Formula  Space group  System  Functional  Remark  Result
monolayer MoSSe (S side down) on VSe2  -  -  ML-r2SCAN+rVV10 with HSE06 band edges  this method failed a lab check  n-type Schottky barrier height 0.77 eV
MgGe7Te7Se  Fdd2  -  ML-r2SCAN+rVV10  -  enthalpy of formation -0.15 eV/atom
Sn3Mn2CoGa3  P-62m  -  ML-DFT (r2SCAN)  -  predicted energy gap 0.00 eV
monolayer InSe on TiC(100)  -  -  ML-r2SCAN+rVV10 with HSE06 band edges  this method failed a lab check  n-type Schottky barrier height 0.49 eV
Li₇Mn₃Al₆P₂O₂₁  P-1  for T = 300 K  ML-r2SCAN+U  -  lattice thermal conductivity κ_pure of isotopically pure material 6.6 W/mK
amorphous WO₃-B₂O₃-Al₂O₃ (20.7 mol% B₂O₃ and 12.7 mol% Al₂O₃, balance WO₃)  -  -  ML-r2SCAN+rVV10  a learned potential made the glass  ΔE_form -2.42 eV/atom
Y₃Mg₆Zn₉Pt₄  P4mm  -  ML-PBEsol+SOC  -  intrinsic resistivity at 300 K 22.2 μΩ-cm
SrLiB₂C  I4/mmm  -  ML-DFT (r2SCAN)  -  modulus of rigidity (G) 59 GPa